Compound; Space group; Functional; Result
AlCs2F4H; #123; ML-HSE; electronic dielectric constant 2.2
S2Se4W3; #187; ML-r2SCAN and r2SCAN+rVV10; electronic dielectric constant 11
B2O6PbZr; #167; ML-r²SCAN; r2SCAN high-frequency relative permittivity 4.0
Ba2K2S3Se3; #139; ML-r²SCAN; r2SCAN high-frequency relative permittivity 4.8
BaSb3Te7As; Pm; ML-r2SCAN and r2SCAN+rVV10; electronic dielectric constant 18
O9P3Y; #20; ML-r²SCAN; electronic dielectric constant 2.5
LiGa6Si; Imm2; ML-r²SCAN; r2SCAN high-frequency relative permittivity 17
Mg2BiO4; P21/c; ML-r2SCAN+U and HSE06; electronic dielectric constant 4.4